| Crystal | Symmetry | Functional | Result |
|---|---|---|---|
| CsHf₂Tl₂CdBr₁₇ | C2/m, monoclinic | ML-r2SCAN and r2SCAN+rVV10 | electronic permittivity 3.99 |
| Ni₂LuNpO₆(112) slab | P2₁/c, monoclinic | ML-DFT (r2SCAN) | surface energy 1.15 J/m² |